Surrogate-model predictions for known or invented materials.

ML-DFT (r2SCAN) predicts that YNb3Te6 (space group P63/mcm, #193) has a hole mass of 0.55 m_e.
ML-r²SCAN+rVV10 predicts that LiH2SeBr (space group Pmma, #51) has a hole mass of 1.09 m_e.
ML-r²SCAN+rVV10 predicts that C14H24N6Rb2 (space group P-1, #2) has a hole mass of 6.6 m_e.
ML-DFT (r2SCAN) predicts that La3CuSiS7 (space group P63, #173) has a hole mass of 1.89 m_e.
ML-r²SCAN+U+rVV10 gives Fe2NiCl4F2 (space group C2/c, #15) a hole mass of 11.7 m_e.
ML-r²SCAN+U+rVV10 gives LiTl2NbBr6 (space group P-1, #2) a hole mass of 3.7 m_e.
ML-r²SCAN+rVV10 gives AgAl5Se4S4 (space group P-42m, #111) a hole mass of 1.57 m_e.
ML-r²SCAN+rVV10 predicts that La3In3Cu3AsS9 (space group Imm2, #44) has a hole mass of 1.00 m_e.
ML-r²SCAN+rVV10 gives Cs2MgI2F2 (space group I4/mmm, #139) a hole mass of 1.99 m_e.
ML-r²SCAN+rVV10 gives C10H17N3O5 (space group P-1) a hole mass of 11.2 m_e.
ML-r²SCAN+rVV10 gives InIrBr6 (space group C2) a hole mass of 1.92 m_e.
ML-r²SCAN+rVV10 predicts that Ba2ReTc3O16 (space group P21/m, #11) has a hole mass of 11.3 m_e.
ML-DFT (r2SCAN) gives Bi9Gd6O26 (space group P1, #1) a hole mass of 5.8 m_e.
ML-DFT (r2SCAN) predicts that K6SbTe8As3 (space group P21/c) has a hole mass of 2.46 m_e.
ML-r²SCAN+U predicts that CdCr3O(IO4)3 (space group P21/m, #11) has a hole mass of 9.2 m_e.
ML-r²SCAN+U gives W5O12 (space group P213, #198) a hole mass of 15.4 m_e.
ML-DFT (r2SCAN) gives Ba7La16Mg7TeO37 (space group P-1) a hole mass of 4.1 m_e.
ML-DFT (r2SCAN) predicts that Li3CrN2 (space group P-3m1, #164) has a hole mass of 3.21 m_e.
ML-DFT (r2SCAN) predicts that Na2Cu(NO3)4 (space group Amm2) has a hole mass of 13.5 m_e.
ML-r²SCAN+rVV10 gives RbTl2I3 (space group I4/mmm) a hole mass of 0.68 m_e.
ML-r²SCAN+rVV10 predicts that WO(As2O7) (space group P-3) has a hole mass of 6.1 m_e.
ML-r²SCAN+rVV10 gives KTlSr2Br6 (space group R3) a hole mass of 5.7 m_e.
ML-r²SCAN+U predicts that WP2O7 (space group P-1) has a hole mass of 9.6 m_e.
ML-r²SCAN+rVV10 gives Ca4YInGeBr14 (space group P1) a hole mass of 4.2 m_e.